Every entry in this file is a machine-learned estimate of what the listed functional would return, not a calculated or measured result. Some random noise has been added.

The energy of segregation (dopant at the optimal interface site minus dopant in the semiconductor) obtained with estimated r2SCAN for PdGe (MnP type) on Ge(111) with C at a site normally held by Ge at the interface (remark: an idealized interface) is -0.33 eV.
Question: For one Sn atom in place of a host Ge atom where FeGe meets Ge(110) (remark: an idealized interface), what is the interface segregation energy (referenced to the dopant inside the semiconductor, negative if the best interface site attracts it) in estimated r2SCAN? Answer: -0.4 eV.
The estimated r2SCAN number for the interface segregation energy of an extra Cu atom between lattice sites at the interface that Si(001) forms with TaSn2 (remark: an idealized interface) is -1.7 eV.
[estimated r2SCAN] The solute segregation energy (energy with the dopant at its preferred interface site less that with it in the semiconductor) for the Ge_Si substitutional defect sitting between the V film and the Si(110) surface (remark: an idealized interface) is -0.52 eV.
Evaluating the dopant segregation energy for As on the Ge sublattice at an interface site in the C49-TiSi2/Ge(001) stack (remark: an idealized interface) with estimated r2SCAN gives -1.91 eV.
System: an extra Nb atom between lattice sites placed at the a-Hf0.7Ga0.3O1.85-on-SiGe3(001) interface (remark: an idealized interface; a learned potential made the glass); functional: estimated r2SCAN; segregation energy (best interface site versus semiconductor bulk, negative values favour pile-up): -1.70 eV.
We report the estimated r2SCAN segregation energy (negative when the best interface site is more stable than a site inside the semiconductor) for the Na interstitial sitting between the HfGa2 (relaxed from COD 1522868) film and the Ge(001) surface (remark: an idealized interface) as about -0.8 eV.
With exchange and correlation described by estimated r2SCAN, the segregation energy per dopant atom for the IrSi (MnP type)/SiGe(110) heterointerface hosting a single Zr interstitial (remark: an idealized interface) is -2.6 eV.
Q: What is the estimated r2SCAN segregation energy (best interface site versus semiconductor bulk, negative values favour pile-up) for a single Ta interstitial at the interface of TiCu2Al on Si(111) (remark: an idealized interface)? A: about -3.03 eV.
Density functional theory with estimated r2SCAN puts the dopant segregation energy (best interface site relative to the semiconductor interior, negative if the interface is preferred) for the Sn-on-Ge substitution at the junction of Ta5Si3 (relaxed from COD 1528331) and Ge(001) (remark: an idealized interface) at -0.1 eV.
The segregation energy (dopant energy at the best interface site minus that inside the semiconductor) obtained with estimated r2SCAN for P on a host lattice site at the interface between ScCu2Ga (relaxed from COD 1524876) and Ge(001) (remark: an idealized interface) is about -1.51 eV.
